{"compound": "Ca₃Se₂S", "space_group": "Immm", "method": "ML-r2SCAN+rVV10", "remark": "without LO-TO splitting", "highest optical phonon frequency at Γ [cm^-1]": 253}